Surrogate-model predictions for real and hypothetical materials (not first-principles results)

When oxygen on the fluorine site (O_F) in rubidium magnesium trifluoride (space group P63/mmc) (in the growth regime where the defect forms most readily) is calculated with ML-r2SCAN with HSE06 band edges (remark: further charges may be stable), the defect formation energy with EF halfway between the VBM and CBM is 1.55 eV.
When palladium on the copper site (Pd_Cu) in Sn3Zn3Cu6Se4S8 (space group Cm) is calculated with an ML model of the study of a defect (r2SCAN, against HSE06's band edges) (remark: further charges may be stable), the defect formation energy (DFE) with EF at the center of the band gap, under defect-favoring growth conditions is 1.41 eV.
We ran ML-r2SCAN with HSE06 band edges on S vacancy in CuAlSeS (space group Cc) (in the growth that favours it most) (remark: further charges may be stable) and found that its defect formation energy with EF halfway between the VBM and CBM is 2.23 eV.
When La on Ba's site in BaSr3F8 (space group Pm-3m) (in the growth that favours it most) is calculated with ML-r2SCAN with HSE06 band edges (remark: further charges may be stable), the defect formation energy with EF halfway between the VBM and CBM is -2.72 eV.
When cobalt on the copper site (Co_Cu) in CuSb2AlS4 (space group Pmn21) is calculated with an ML model of the study of a defect (r2SCAN, against HSE06's band edges) (remark: further charges may be stable), the defect formation energy (DFE) with EF at the center of the band gap, under defect-favoring growth conditions is 0.50 eV.
When Cl on O's site in La2W2O9 (space group P-1) (in the growth that favours it most) is calculated with ML-r2SCAN with HSE06 band edges (remark: further charges may be stable), the defect formation energy with EF halfway between the VBM and CBM is 0.41 eV.
We ran ML-r2SCAN with HSE06 band edges on the strontium vacancy (V_Sr) in SrGa4O7 (strontium gallium oxide) (space group C2/c) (in the growth regime where the defect forms most readily) (remark: further charges may be stable) and found that its defect formation energy with EF halfway between the VBM and CBM is 3.57 eV.
When interstitial H in MgB4 (space group Pnma) (in the growth that favours it most) is calculated with ML-r2SCAN with HSE06 band edges (remark: further charges may be stable), the defect formation energy with EF halfway between the VBM and CBM is 2.13 eV.
When C on S's site in Sr2ScGaS5 (space group Cmc21) (in the growth that favours it most) is calculated with ML-r2SCAN with HSE06 band edges (remark: further charges may be stable), the defect formation energy with EF halfway between the VBM and CBM is 3.91 eV.
When fluorine on the sulfur site (F_S) in W2SeS3 (space group Pm) (in the growth regime where the defect forms most readily) is calculated with ML-r2SCAN+rVV10 with HSE06 band edges (remark: further charges may be stable), the defect formation energy with EF halfway between the VBM and CBM is 1.80 eV.
We ran ML-r2SCAN with HSE06 band edges on a copper-on-cadmium antisite (Cu_Cd) in copper cadmium germanium sulfide (space group Pmn21) (in the growth regime where the defect forms most readily) (remark: further charges may be stable) and found that its defect formation energy with EF halfway between the VBM and CBM is 0.12 eV.
When a native zinc interstitial (Zn_i) in schafarzikite-type zinc antimonite (in the growth regime where the defect forms most readily) is calculated with ML-r2SCAN with HSE06 band edges (remark: further charges may be stable), the defect formation energy with EF halfway between the VBM and CBM is 2.20 eV.